Q: What does ML-r2SCAN+rVV10 give for F-43m SiGe(110) on P63/mmc Li3P(10-10), fit 3 (remark: this method failed a lab check)?
A: The interfacial work of separation is 1.0 J/m2.

Task: estimate the ML-r²SCAN result for Ca9Ga24Ni2Pt4Rh11 [Cm].
Answer: shear elastic modulus 40 GPa

Task: estimate the ML-r2SCAN with HSE06 band edges result for the N_O defect in GeO8Y4 [Pnma] (in the growth limit that most favours this defect) (remark: further charges may be stable).
Answer: formation energy for E_F in the middle of the band gap 2.3 eV

Q: What does ML-r²SCAN give for the (102) surface of Zr-Co-Zn compound Zr3CoZn [Pnn2]?
A: The E_surf is 1.8 J/m2.

Q: What does ML-r²SCAN give for AgKS2SeZr [P21/m]?
A: The ΔH_f is -1.3 eV per atom.

Q: What does ML-r2SCAN+rVV10 give for MgSc2S4(110) [Fd-3m] with a RbErS2(10-14) [R-3m] overlayer (remark: this method failed a lab check)?
A: The interfacial work of separation is 0.6 J/m2.

Q: What does ML-r2SCAN+rVV10 with HSE06 band edges give for Co(0001) on Y2SiO5(−111) (X2 oxyorthosilicate structure)?
A: The n-type SBH is 2.9 eV.

Q: What does ML-r2SCAN+rVV10 give for the Sr-Ag-Bi compound Sr3Ag2Bi4 [P-3m1]?
A: The K_0 is 41 GPa.

Q: What does ML-r²SCAN give for the interface between W5Si3 and 3C-SiC(001)?
A: The interfacial energy per unit area (γ_int) is 2.2 J/m2.

Q: What does ML-r²SCAN give for Zr2H2W2C3 [P4/mmm]?
A: The estimated E_gap is 0.0 eV.

Task: estimate the ML-HSE06 on a learned potential's paths result for migration of the O vacancy in iron oxide Fe15O16 [P-1] (ion charge: -2, path: the easiest).
Answer: migration barrier 1.0 eV

Q: What does ML-r²SCAN give for the (110) surface of LiZnAsO4·H2O [Pna21] (from the bulk band edges)?
A: The IP is 7.4 eV.